# Properties predicted by machine learning for possibly hypothetical materials (not simulated directly)

ML-r2SCAN+rVV10 run on Cs₄MnAs₂S₈ (P1̄) finished: compression modulus = 18.0 GPa
ML-r2SCAN+U run on lanthanum ferrite (Pnma), Fe/La site exchange, charge: 0 finished: formation energy of a pair of neighbouring anti-site defects = 4.12 eV
ML-r2SCAN with HSE06 band edges run on Li15Cr2InO12 (I4122), N on O's site (remark: further charges may be stable) finished: transition level ε(+/0) measured from the VBM = 0.78 eV
ML-r2SCAN run on amorphous Hf64Ba23Nb13 (remark: a learned potential made the glass; the modulus is about 15% above a fully relaxed glass's) finished: Young's modulus of elasticity = 39.3 GPa
ML-r2SCAN+rVV10 run on 1L-WSe₂ contacted by NiAl(110) finished: unrelaxed work of separation W_sep = 0.57 J/m^2
ML-r2SCAN run on Zr₆₈Co₂₂B₁₀ glass (at.%) (remark: a learned potential made the glass) finished: formation energy relative to the pure elements = -0.10 eV atom⁻¹
ML-r2SCAN run on Mn4IrAu2 (R-3m) finished: ħω_p = 3.12 eV
ML-r2SCAN+rVV10 with HSE06 band edges run on Cd(0001)/Ca-terminated CaZrO₃(010) stack finished: electron barrier height = 2.12 eV
ML-PBEsol run on Zr₃SiBi₂₀Te₁₆ (I4/m) finished: compression modulus = 35.1 GPa
ML-r2SCAN run on Ac₇ThRu₈O₂₄ (P1̄) finished: G-modulus = 63 GPa
ML-r2SCAN+rVV10 with HSE06 band edges run on cementite-type Cr₃C(010)/cubic Bi₄Si₃O₁₂(110) Schottky contact (remark: this method failed a lab check) finished: electron barrier height = 2.02 eV
ML-r2SCAN+rVV10 run on Pt₃Sn(111)/rutile-structured GeO₂(110) stack (remark: this method failed a lab check) finished: reversible work per unit area to separate the interface into two free surfaces = 1.01 J/m^2
ML-r2SCAN and r2SCAN+rVV10 run on Cs₂FeS₄ (P1) finished: ε∞ = 4.37
ML-r2SCAN+rVV10 run on Cu(001) on PbO(001) (litharge structure) (remark: this method failed a lab check) finished: reversible work per unit area to separate the interface into two free surfaces = 0.74 J/m^2
ML-r2SCAN run on CdZn₄Se₅ (I4̄m2), (116) surface plane finished: specific surface energy = 0.44 J/m^2
ML-r2SCAN, without spin-orbit coupling, over all directions run on Rb₂CuVO₄ (C2/c) finished: CBM effective mass = 6.2 m_0